Learned estimates of DFT results for materials that may not exist.

We ran ML-HSE06 + spin-orbit coupling on the MgSeTe (Te content 37.5%)/AlGaSb (Al content 68.75%) heterojunction, pseudomorphic on InAs(001) and found that its estimated Eg(MgSe0.625Te0.375) is 2.85 eV. We ran ML-r2SCAN+U+rVV10 on C10H18PdN4O10 in C2/m and found that its bulk modulus is 19 GPa. When Ba2GdCr2GaO7 in Ima2 is calculated with ML-r2SCAN shifted to the HSE06 gap, the theoretical maximum power conversion efficiency of a 0.5 μm thick solar cell from direct absorption is 8.4 %. When MgGa13 in Fm-3c is calculated with ML-r²SCAN, the universal anisotropy factor AU is 0.79. When W8H8N2Br2 in C2/m is calculated with ML-r2SCAN+rVV10, the estimated direct-gap volume deformation potential aV is 0.63 eV. We ran ML-HSE06 on potassium tetrachlorozincate in Pna21 and found that its estimated band-gap energy (incl. SOC) is 6.00 eV. When SrHf3O7 in Pnma (at 300 K) is calculated with ML-r2SCAN+U, the percentage of κ_lat carried by phonon coherences is 16.6. When YTaBi2 in Fm-3m is calculated with ML-r²SCAN, the reflectivity for light of wavelength 450 nm is 47.1 %. When BaB2Se4 in Cc is calculated with ML-r2SCAN+rVV10 and r2SCAN, the C11 is 62 GPa. When CsVF3 in R-3m is calculated with ML-r2SCAN+U, the phonon contribution to the Helmholtz free energy (T = 600 K) is -128 meV per atom. When KRbGeH6Rh in P-3m1 is calculated with ML-r²SCAN, the c-axis hole mass mh,c is 1.36 m_0. We ran ML-r²SCAN on SrPtIn in Pnma and found that its C66 is 25.9 GPa.